formula & symmetry & method & result \\
\hline
La$_{12}$CdAgRh$_6$ & C2 & ML-r²SCAN & ε$_2$ at 1.5 eV excluding the intraband (Drude) term 23.9 \\
Sn$_2$As$_4$Se$_3$S$_3$O$_6$ & Amm2 & ML-r²SCAN+rVV10 & cohesive energy E$_c$ 3.78 eV per atom \\